Rough figures, taken from calculations and perturbed at random.

The binding energy (positive means attraction) for O$_\text{i}^{0}$ + O$_\text{i}^{0}$ ⇌ (O$_\text{i}$-O$_\text{i}$)$^{0}$ for an O–O defect pair (O$_\text{i}$–O$_\text{i}$) in A-La$_2$O$_3$, according to approximate DFT (r2SCAN), is -0.2 eV.
Density functional theory with approximate DFT (r2SCAN) puts the free energy of solute segregation to grain boundaries for the Pd(Zn) alloy at 900 K at about -0.2 eV.
For gallium substituted for aluminum or indium at the interface between In$_{0.5}$Al$_{0.5}$As and the InP(001) substrate (1.43×10¹⁴ cm⁻²), approximate DFT (r2SCAN) gives the shift in band alignment of In$_{0.5}$Al$_{0.5}$As with respect to InP as about 0.0 eV.
In the approximate r2SCAN+rVV10 with HSE06 band edges description of GaTe/PbI$_2$ bilayer (remark: this method failed a lab check: barrier for holes), the band offset VBM(PbI$_2$) − VBM(GaTe) is -0.71 eV.
The metastable (-/2-) double acceptor level below the conduction band obtained with approximate hybrid DFT (HSE06) for interstitial F next to interstitial H in monoclinic ZrO2 (P21/c) (remark: F_i–H_i can rearrange into a lower defect) is about 1.35 eV.
We report the approximate hybrid DFT (HSE06) metastable (0/-) acceptor level above the valence band for interstitial H in HfZrO4 (Pc, an ordered alloy) as about 2.1 eV.
Using approximate r2SCAN (VASP), we find that the GB segregation energy E$_{seg}$ per defect for a Σ11(113) grain boundary in Co with N in hole 1, in a 2-fold cell is about -0.1 eV.
Question: For the TaB$_2$(10-11)/CuGaSe$_2$(101) interface (remark: this method failed a lab check: a barrier's change between two metals on one substrate), what is the barrier height Φ$_{Bp}$ in approximate r2SCAN+rVV10 with HSE06 band edges? Answer: 0.9 eV.
